Estimated by a model fitted to DFT

Task: estimate the ML-r2SCAN+rVV10 result for the NaScO₂(101̄4)/HgI₂(001) interface.
Answer: W_sep 0.3 J/m²

Task: estimate the ML-r2SCAN+rVV10 result for the AgI(110)/Si(110) interface.
Answer: W_sep 1 J/m²

Q: What does ML-r2SCAN+rVV10 give for the NdHg(100)/Sr₃Sn₂O₇(100) interface (remark: this method failed a lab check: work of separation)?
A: The W_sep is 1.3 J/m².

Q: What does ML-r2SCAN+rVV10 give for the cubic PbTiO₃(110)/LiZnN(110) interface?
A: The W_sep is 1.5 J/m².

Task: estimate the ML-r2SCAN+rVV10 result for the NdB₃O₆(101̄)/CaS(100) interface.
Answer: W_sep 0.6 J/m²

Task: estimate the ML-r2SCAN+rVV10 result for C2/m CoGe(001) on Cmcm HfTe5(010).
Answer: W_sep 1.2 J/m²

Q: What does ML-r2SCAN+rVV10 give for the Li(110)/Ru(101̄1) interface?
A: The W_sep is 2.7 J/m².

Q: What does ML-r2SCAN+rVV10 give for the TaIrTe₄(001)/PbF₂(110) interface (remark: this method failed a lab check: work of separation)?
A: The W_sep is 0.2 J/m².